Estimated by a model fitted to DFT

formula, symmetry, system, theory, remark, result
4H-SiC, P63mc, S on Si's site next to Sc on Si's site, ML-predicted HSE06, -, "pairing energy (E_F at the VBM, positive = bound) 0.7 eV"
baddeleyite-type HfO₂, -, Si_O-Oᵢ associate, ML-estimated HSE06, shallow levels aren't counted, E(+4/+2) - E_VBM 2.42 eV